Estimated by a model fitted to DFT

{"compound": "body-centered cubic V(110) on a tetragonal InGaP2(100) [zincblende (110)] substrate", "method": "ML-r²SCAN+rVV10", "remark": "this method failed a lab check: work of separation", "work of separation [J/m²]": 3.11}
{"compound": "Pnna BiTaO4(010) on Cmc21 Ge2ON2(110)", "method": "ML-r²SCAN+rVV10", "work of separation [J/m²]": 1.85}
{"compound": "P6322 Ni3N(10-11) on I4/mmm Gd2BiO2(101)", "method": "ML-r²SCAN+rVV10", "work of separation [J/m²]": 2.23}
{"compound": "tetragonal V8N(110) on a cubic PbSe(100) substrate", "method": "ML-r²SCAN+rVV10", "remark": "this method failed a lab check: work of separation", "work of separation [J/m²]": 2.62}
{"compound": "cubic V3Sb(100) on a cubic VH2(111) substrate", "method": "ML-r²SCAN+rVV10", "work of separation [J/m²]": 2.91}
{"compound": "hexagonal Hf5Si3(0001) on a cubic Mg2Ge(111) substrate", "method": "ML-r²SCAN+rVV10", "remark": "this method failed a lab check: work of separation", "work of separation [J/m²]": 2.61}
{"compound": "tetragonal Pt2Si(101) on a cubic Fe(110) substrate", "method": "ML-r²SCAN+rVV10", "work of separation [J/m²]": 3.55}
{"compound": "trigonal BaMg2P2(10-11) on a tetragonal Ba2SnO4(001) substrate", "method": "ML-r²SCAN+rVV10", "work of separation [J/m²]": 1.06}
{"compound": "rutile-type RuO2(101) on a body-centered cubic Na(110) substrate", "method": "ML-r²SCAN+rVV10", "work of separation [J/m²]": 1.96}
{"compound": "B2 PrCd(100) on an orthorhombic Si2N2O(110) substrate", "method": "ML-r²SCAN+rVV10", "remark": "this method failed a lab check: work of separation", "work of separation [J/m²]": 2.56}
{"compound": "tetragonal TiSb2(110) on a trigonal SiO2(10-10) substrate", "method": "ML-r²SCAN+rVV10", "remark": "this method failed a lab check: work of separation", "work of separation [J/m²]": 2.23}
{"compound": "I4/mmm La2BiO2(101) on Pm-3m VTc(110)", "method": "ML-r²SCAN+rVV10", "work of separation [J/m²]": 2.31}
{"compound": "Pd(111) on TiAl-ended Ti3AlC(111) (antiperovskite structure)", "method": "ML-r²SCAN+rVV10", "remark": "this method has passed no lab check, and failed one on pairs that react", "work of separation [J/m²]": 5.27}
{"compound": "monoclinic TaSb2(001) on an orthorhombic AlGaN2(100) [wurtzite (11-20)] substrate", "method": "ML-r²SCAN+rVV10", "remark": "this method failed a lab check: work of separation", "work of separation [J/m²]": 2.19}
{"compound": "tetragonal Pt2Si(100) on a full-Heusler Co2FeAl(100) substrate", "method": "ML-r²SCAN+rVV10", "work of separation [J/m²]": 3.62}
{"compound": "P63mc CdS(10-10) on P42/mnm ZnF2(110)", "method": "ML-r²SCAN+rVV10", "work of separation [J/m²]": 0.87}
{"compound": "cubic ZrN(100) on a cubic CsPbF3(100) substrate", "method": "ML-r²SCAN+rVV10", "remark": "this method failed a lab check: work of separation", "work of separation [J/m²]": 1.47}
{"compound": "orthorhombic Ni2Si(001) on a face-centered cubic Au(110) substrate", "method": "ML-r²SCAN+rVV10", "work of separation [J/m²]": 2.89}
{"compound": "tetragonal CuGaTe2(110) on a cubic CsBr(110) substrate", "method": "ML-r²SCAN+rVV10", "work of separation [J/m²]": 0.24}
{"compound": "Sr(111) bonded to Si-terminated Mo5Si3(110)", "method": "ML-r²SCAN+rVV10", "remark": "this method has passed no lab check, and failed one on pairs that react", "work of separation [J/m²]": 1.81}
{"compound": "tetragonal Pd4S(001) on a cubic GaAs(100) substrate", "method": "ML-r²SCAN+rVV10", "remark": "this method failed a lab check: work of separation", "work of separation [J/m²]": 3.08}
{"compound": "CuPd(110) bonded to Sr-terminated SrHfO3(010)", "method": "ML-r²SCAN+rVV10", "remark": "this method failed a lab check: a work of adhesion's change between two substrates", "work of separation [J/m²]": 1.14}
{"compound": "cubic ScAl3(110) on a hexagonal SrP(10-10) substrate", "method": "ML-r²SCAN+rVV10", "remark": "this method failed a lab check: work of separation", "work of separation [J/m²]": 1.61}
{"compound": "monoclinic Cu2SiSe3(010) on a cubic CuCl(110) substrate", "method": "ML-r²SCAN+rVV10", "work of separation [J/m²]": 0.65}